tetragonal TiAl3(001) on cubic GeTe(100) by ML-r²SCAN+rVV10 with HSE06 band edges (remark: this method failed a lab check) -> electron barrier 0.32 eV
P213 CoSi(100) on Ia-3 In2O3(110) by ML-r²SCAN+rVV10 with HSE06 band edges (remark: this method failed a lab check) -> electron barrier -0.19 eV
hexagonal ZrB2(10-11) on orthorhombic BaZnOS(010) by ML-r²SCAN+rVV10 with HSE06 band edges (remark: this method failed a lab check) -> electron barrier 0.64 eV
cubic Ni3Ge(111) on cubic K2SnCl6(111) by ML-r²SCAN+rVV10 with HSE06 band edges (remark: this method failed a lab check) -> electron barrier 0.32 eV
orthorhombic Ti3B4(001) on rhombohedral MoS2(0001) by ML-r²SCAN+rVV10 with HSE06 band edges (remark: this method failed a lab check) -> electron barrier 0.51 eV
tetragonal Mn2Au(001) on tetragonal MgF2(110) by ML-r²SCAN+rVV10 with HSE06 band edges (remark: this method failed a lab check) -> electron barrier 2.45 eV
orthorhombic Zr2Se(010) on cubic MgSe2(100) by ML-r²SCAN+rVV10 with HSE06 band edges (remark: this method failed a lab check) -> electron barrier 1.20 eV
tetragonal Hf3Te2(001) on monoclinic As2Se3(010) by ML-r²SCAN+rVV10 with HSE06 band edges (remark: this method failed a lab check) -> electron barrier 0.75 eV
Fm-3m LaMg3(100) on F-43m BN(110) by ML-r²SCAN+rVV10 with HSE06 band edges (remark: this method failed a lab check) -> electron barrier 2.43 eV
P63/mmc Zn(0001) on R-3c SO3(11-20) by ML-r²SCAN+rVV10 with HSE06 band edges (remark: this method failed a lab check) -> electron barrier 0.59 eV
fcc Cu(100) on orthorhombic InS(100) by ML-r²SCAN+rVV10 with HSE06 band edges (remark: this method failed a lab check) -> electron barrier 0.09 eV
P6/mmm ScB2(0001) on R-3m Ba3V2O8(01-12), fit 3 by ML-r²SCAN+rVV10 with HSE06 band edges (remark: this method failed a lab check) -> electron barrier 0.78 eV
body-centered cubic Mo(110) on hexagonal GaN(11-20) by ML-r²SCAN+rVV10 with HSE06 band edges (remark: this method failed a lab check) -> electron barrier 0.87 eV
orthorhombic PtSi(100) on rhombohedral RbNdO2(0001) by ML-r²SCAN+rVV10 with HSE06 band edges (remark: this method failed a lab check; 4f levels left out) -> electron barrier 4.11 eV
hexagonal Zr(0001) on orthorhombic InS(100) by ML-r²SCAN+rVV10 with HSE06 band edges (remark: this method failed a lab check) -> electron barrier 0.28 eV
orthorhombic Zr3AlN(001) on hexagonal SrCuAs(10-10) by ML-r²SCAN+rVV10 with HSE06 band edges (remark: this method failed a lab check) -> electron barrier 0.49 eV
tetragonal Nb5Se4(100) on trigonal La2O3(0001) by ML-r²SCAN+rVV10 with HSE06 band edges (remark: this method failed a lab check) -> electron barrier 1.97 eV
CsCl-type YAg(100) on tetragonal Ca4Sb2O(001) by ML-r²SCAN+rVV10 with HSE06 band edges (remark: this method failed a lab check) -> electron barrier 0.06 eV
cubic YP(100) on tetragonal SrO2(001) by ML-r²SCAN+rVV10 with HSE06 band edges (remark: this method failed a lab check) -> electron barrier 2.30 eV
ζ-Fe2N-type W2C(101) on trigonal Mg3Sb2(10-11) by ML-r²SCAN+rVV10 with HSE06 band edges (remark: this method failed a lab check) -> electron barrier 0.03 eV
rhombohedral Y2C(0001) on trigonal MgBr2(0001) by ML-r²SCAN+rVV10 with HSE06 band edges (remark: this method failed a lab check) -> electron barrier 0.52 eV
TiAl3-type NbGa3(001) on monoclinic MgWO4(11-1) by ML-r²SCAN+rVV10 with HSE06 band edges (remark: this method failed a lab check) -> electron barrier 0.56 eV
rhombohedral Ni3C(01-12) on trigonal Mg3Sb2(0001) by ML-r²SCAN+rVV10 with HSE06 band edges (remark: this method failed a lab check) -> electron barrier 0.12 eV
R-3m Bi3Se4(0001) on Pbca HfO2(001) by ML-r²SCAN+rVV10 with HSE06 band edges (remark: this method failed a lab check) -> electron barrier 1.98 eV